Estimated by a model fitted to DFT

With estimated r2SCAN+rVV10, we obtain for tetragonal Ba3In2O6(001) with a tetragonal AgIn5Se8(001) overlayer a work of separation W_sep of 0.45 J m⁻².
Calculations on hexagonal GaS(0001) with a cubic AlP(111)A overlayer with estimated r2SCAN+rVV10 yield a work of separation W_sep of 0.27 J m⁻².
Calculations on fcc Cu(100) with a P-Ti3AlC(111) overlayer with estimated r2SCAN+rVV10 yield a work of separation W_sep of 3.95 J m⁻².
With estimated r2SCAN+rVV10, we obtain for Pm-3m YMg(100) on Fm-3m BaO(100) (remark: this method failed a lab check: work of separation) a work of separation W_sep of 1.75 J m⁻².
With estimated r2SCAN+rVV10, we obtain for the interface between Ba(110) and W5Si3(101) (remark: this method has passed no lab check, and failed one on pairs that react) a work of separation W_sep of 2.11 J m⁻².
With estimated r2SCAN+rVV10, we obtain for Pm-3m MgAg(100) on Fm-3m SnTe(110) (remark: this method failed a lab check: work of separation) a work of separation W_sep of 1.01 J m⁻².
Calculations on cubic CdS(100) with a B2 LiTl(110) overlayer with estimated r2SCAN+rVV10 (remark: this method failed a lab check: work of separation) yield a work of separation W_sep of 1.04 J m⁻².
With estimated r2SCAN+rVV10, we obtain for P63/mmc AlTi4N3(0001) on I-4 ZnGa2S4(100) (remark: this method failed a lab check: work of separation) a work of separation W_sep of 2.56 J m⁻².
With estimated r2SCAN+rVV10, we obtain for AlB2-type YbSi2(11-21) with a bct In(001) overlayer a work of separation W_sep of 1.14 J m⁻².
Calculations on monoclinic TaON(100) with an orthorhombic Ba2ZnSb2(010) overlayer with estimated r2SCAN+rVV10 yield a work of separation W_sep of 1.02 J m⁻².
Calculations on the interface between Ca(111) and IrSi(011) with estimated r2SCAN+rVV10 (remark: this method has passed no lab check, and failed one on pairs that react) yield a work of separation W_sep of 2.72 J m⁻².
With estimated r2SCAN+rVV10, we obtain for rhombohedral AgScO2(01-12) with a cubic BaSnO3(100) overlayer a work of separation W_sep of 1.2 J m⁻².